crystal & space group & case & theory & remark & result \\
\hline
Ag1 C1 La2 Ru1 & P4/mmm & - & ML-r2SCAN & - & Drude plasma frequency 4.36 eV \\
strontium bismuth tantalum oxide & Cmc2$_1$ & Ge on the O site (Ge$_\text{O}$), in the growth that favours it most & ML-r2SCAN with HSE06 band edges & further charges may be stable & defect formation energy E^f for a mid-gap Fermi level 2.64 eV \\
Ag3 Cl7 Mn1 & Cm & - & ML-r2SCAN+U & - & G-modulus 8.1 GPa \\
crystalline RuMo on amorphous ZrO2 with 2 O/nm² between them & - & - & ML-r2SCAN & a learned potential made the glass & work of separation W$_{sep}$ without relaxation 2.85 J m⁻² \\
Er1 S3 Sc1 & Pnma & - & ML-r2SCAN & - & hole effective mass m$_p$* 0.66 mₑ \\
amorphous Si$_{23.1}$Sr$_{13.5}$Mg$_{1.9}$O$_{61.5}$ & - & - & an ML model of a learned potential & - & density 3.18 g/cm³ \\
1L gallium(II) sulfide/magnesium(10$\bar{1}$0) interface & - & - & ML-r2SCAN+rVV10 & - & ideal work of separation (unrelaxed) 0.28 J m⁻² \\
Mn1 O4 V1 & Imma & - & ML-r2SCAN+U & without LO-TO splitting & highest optical phonon frequency at Γ 863 cm^-1 \\